Values estimated by a neural network for real and hypothetical materials (not calculations).

| Crystal | Functional | Unrelaxed work of separation W_sep [J/m^2] |
|---|---|---|
| monolayer WSi₂N₄ supported on Au (100) | ML-r2SCAN+rVV10 | 0.50 |
| monolayer MoSSe (S side down) supported on CoSi₂ (111) | ML-r2SCAN+rVV10 | 0.41 |
| monolayer ZrS₂ supported on Bi (0001) | ML-r2SCAN+rVV10 | 0.35 |
| monolayer MoS2 on Pt(111) | ML-r2SCAN+rVV10 | 1.22 |
| monolayer BiOI supported on Ir (100) | ML-r2SCAN+rVV10 | 0.97 |
| monolayer Bi₂Se₃ supported on Ru (101̄0) | ML-r2SCAN+rVV10 | 4.36 |
| monolayer MoS₂ supported on NbSe₂ | ML-r2SCAN+rVV10 | 0.30 |
| monolayer Bi₂Te₃ supported on Ir (100) | ML-r2SCAN+rVV10 | 2.86 |